monoclinic Ag2CdS3SiTe (Cm) was studied in ML-DFT (r2SCAN), where its formation enthalpy equals -0.5 eV atom⁻¹. tetragonal CdZn2Zr2 (P4/mbm) was studied in ML-DFT (r2SCAN), where its formation enthalpy equals -0.3 eV atom⁻¹. monoclinic Au2Ge3Te (P21/m) was studied in ML-DFT (r2SCAN), where its formation enthalpy equals 0.0 eV atom⁻¹. Within ML-r2SCAN+rVV10, tetragonal Eu2LiY (P4/mmm) is found to have a formation enthalpy of 0.0 eV atom⁻¹. Within ML-r2SCAN+U, monoclinic Au2Hf2O7Ti5 (C2/m) is found to have a formation enthalpy of -2.6 eV atom⁻¹. Within ML-r2SCAN+rVV10, monoclinic Ba6PPd (C2/m) is found to have a formation enthalpy of -0.5 eV atom⁻¹. triclinic Ge3In2N4 (P-1) was studied in ML-DFT (r2SCAN), where its formation enthalpy equals 0.0 eV atom⁻¹. Within ML-DFT (r2SCAN), Ba9Mn16Al9Te8 (Cmm2) is found to have a formation enthalpy of -0.7 eV atom⁻¹.